amorphous O₃₂H₄₉Si₁₉ (1.772 g/cm3) | ML-r2SCAN meta-GGA (remark: a learned potential made the glass) | εs: 4.4
amorphous Zr83Al17 oxide | ML-r2SCAN meta-GGA (remark: a learned potential made the glass) | εs: 22
amorphous Sb52Si27Al21 oxide | ML-r2SCAN meta-GGA (remark: a learned potential made the glass) | εs: 10
amorphous 50.7SiO₂-20.5Y₂O₃-16.4P₂O₅-12.3BaO (mol%) | ML-r2SCAN meta-GGA (remark: a learned potential made the glass) | εs: 8
amorphous Hf52Zr29Ta19 oxide | ML-r2SCAN meta-GGA (remark: a learned potential made the glass) | εs: 21
amorphous La51Ni49 oxynitride with 18% N | ML-r2SCAN meta-GGA (remark: a learned potential made the glass) | εs: 22
amorphous 50.4Al₂O₃-40.6SrO-9SiO₂ (mol%) | ML-r2SCAN meta-GGA (remark: a learned potential made the glass) | εs: 9
amorphous 79.8HfO₂-9.3Y₂O₃-10.9GeO₂ (mol%) | ML-r2SCAN meta-GGA (remark: a learned potential made the glass) | εs: 18
amorphous 42HfO₂-32SiO₂-10.5Al₂O₃-15.5ZrO₂ (mol%) | ML-r2SCAN meta-GGA (remark: a learned potential made the glass) | εs: 12
amorphous Ge₁₄Pb₄₀Se₁₆S₃₀ | ML-r2SCAN meta-GGA (remark: a learned potential made the glass) | εs: 24
amorphous 42.5Al₂O₃-24.2Ga₂O₃-33.3SiO₂ (mol%) | ML-r2SCAN meta-GGA (remark: a learned potential made the glass) | εs: 8
amorphous Ta96Al4 oxide | ML-r2SCAN meta-GGA (remark: a learned potential made the glass) | εs: 18